Machine-learning estimates, not calculations

monoclinic HfO2, F on O's site next to interstitial Be
functional: surrogate HSE06
energy gain upon F_O(-1) + Be_i(-2) → F_O–Be_i(-3): 0.99 eV